Surrogate-model predictions for materials that may not exist (not calculations):

At the ML-DFT (r2SCAN) level, non-crystalline Mg$_{0.77}$P$_{0.13}$Al$_{0.1}$O$_{1.245}$ (remark: a learned potential made the glass) shows a low-frequency dielectric constant of 9.0.
According to an ML model of a dielectric-dependent hybrid+SOC, YGa0.25Lu0.75O3/LaAl0.75Lu0.25O3 on SrZrO3(001) (remark: this method failed a lab check) has a valence band offset E$_{v}$(YGa$_{0.25}$Lu$_{0.75}$O$_{3}$) − E$_{v}$(LaAl$_{0.75}$Lu$_{0.25}$O$_{3}$) of 0.08 eV.
According to ML-hybrid DFT (HSE06), an oxygen interstitial (O$_{\mathrm{i}}$) in orthorhombic Al$_{3}$YSrO$_{7}$ in Cmm2 (remark: further charges may be stable) has a charge-state transition level (+/0) referenced to the VBM of 0.87 eV.
At the ML-r2SCAN+rVV10 level, triclinic Mo$_{4}$H$_{14}$F$_{2}$N$_{2}$S$_{10}$P$_{2}$U$_{2}$ in P$\bar{1}$ (remark: without LO-TO splitting) shows an ω$_{max}$(Γ) of 3181 cm-1.
According to ML-DFT (r2SCAN), monoclinic SnRu$_{5}$Sc$_{2}$Si$_{2}$ in Pm has a plasma frequency ω$_{p}$ of 2.65 eV.
At the ML-DFT (r2SCAN) level, tetragonal In$_{3}$ScAu$_{4}$Sr$_{2}$ in P$\bar{4}$m2 shows a formation enthalpy of -0.65 eV/atom.
At the ML-DFT (r2SCAN) level, Co4SbTe3 in P63/mmc shows a resistivity ρ at 300 K of 33.3 micro-ohm cm.
At the ML-r2SCAN+rVV10 level, hexagonal Cd$_{4}$Er$_{6}$Cs$_{9}$As$_{2}$Br$_{29}$ in P6$_{3}$/mmc shows a m$_{h}$* of 2.48 mₑ.
According to ML-DFT (r2SCAN), tetragonal Sc$_{7}$YS$_{12}$ in P4/ncc has a high-frequency dielectric constant ε$_{∞}$ of 7.38.
At the ML-r2SCAN+rVV10 level, BaZrO$_{3}$(100) on a BaSrTi$_{2}$O$_{6}$(110) [perovskite (100)] substrate (remark: this method failed a lab check) shows an interfacial work of separation of 2.95 J/m^2.
At the ML-r2SCAN with hybrid band edges level, Si covered by Mg$_{0.9}$Hf$_{0.1}$O$_{1.1}$ (remark: a learned potential made the glass; this method failed a lab check) shows a conduction band discontinuity (Mg$_{0.9}$Hf$_{0.1}$O$_{1.1}$ minus Si) of 1.41 eV.
At the ML-r2SCAN+rVV10 with HSE06 band edges level, monolayer SnS$_{2}$ in contact with Cu(111) (remark: this method failed a lab check) shows an electron barrier height of 0.25 eV.
At the ML-DFT (r2SCAN) level, the interchange of one Al atom and one Cu atom in orthorhombic BiAlCuS in I2$_{1}$2$_{1}$2$_{1}$ (charge: 0) shows a formation energy of a pair of neighbouring anti-site defects of 0.90 eV.
According to ML-DFT (r2SCAN), crystalline RuOsC2 on amorphous HfO2 (remark: a learned potential made the glass) has a work of separation with slabs frozen at the interface geometry of 1.66 J/m^2.
According to ML-r2SCAN+rVV10, the (211) facet of cubic VW$_{2}$Ge in Fm$\bar{3}$m has a specific surface energy of 2.56 J/m^2.
According to ML-r2SCAN with HSE06's shift, amorphous Hf32La29Si22Sr17 oxide (remark: a learned potential made the glass; this method failed a lab check) has a predicted Tauc-plot optical bandgap of 5.71 eV.
At the ML-DFT (r2SCAN) level, the (100) facet of tetragonal In$_{4}$ZnAg in I422 shows a specific surface energy of 0.48 J/m^2.
According to ML-r2SCAN+U and HSE06, MoVO3 in P21/c has a static dielectric constant ε$_{0}$ of 15.7.
At the ML-r2SCAN+rVV10 with HSE06 band edges level, KH(100) grown on Ge(110), fit 2 shows a valence band offset E$_{v}$(KH) − E$_{v}$(Ge) of -1.18 eV.
According to ML-r2SCAN+D4, monoclinic K$_{3}$BS$_{3}$ in P2$_{1}$/c has a bulk elastic modulus of 20.2 GPa.
According to ML-r2SCAN with HSE06's shift, non-crystalline Ca$_{0.54}$Zr$_{0.29}$Si$_{0.17}$O$_{1.46}$ (remark: a learned potential made the glass; this method failed a lab check) has a predicted Tauc-plot optical bandgap of 5.45 eV.
According to ML-DFT (r2SCAN), Ru at infinite dilution in fcc Pt has a dissolution energy from the elemental solute of -0.08 eV.
At the ML-DFT (r2SCAN) level, non-crystalline Si$_{0.63}$Ta$_{0.37}$O$_{2.185}$ (remark: a learned potential made the glass) shows an energy of formation per atom of -2.93 eV/atom.
According to ML-HSE06+SOC, Al0.0625Ga0.9375As0.75P0.25/GaAs on GaAs(001) (remark: this method failed a lab check) has a valence band offset E$_{v}$(Al$_{0.0625}$Ga$_{0.9375}$As$_{0.75}$P$_{0.25}$) − E$_{v}$(GaAs) of -0.11 eV.